Surrogate-model predictions

surrogate HSE run on GaN, complex formed by a Mg dopant on a Ga site and Co at an interstitial site finished: binding energy (energy released on pairing) for (Mg_{Ga}-Co_{i})⁺ formed from Mg_{Ga}⁻ + Co_{i}²⁺ = 1.35 eV